Estimates for ideal, clean interfaces

Compound	Functional	Remark	Interface separation energy [J/m²]
tetragonal Sn (101)/hexagonal BaAgSb (101̄2)	ML-predicted r2SCAN+rVV10	this method failed a lab check: work of separation	1.03
cubic YH₂ (111)/trigonal Er₂O₂Se (0001)	ML-predicted r2SCAN+rVV10	this method failed a lab check: work of separation	2.04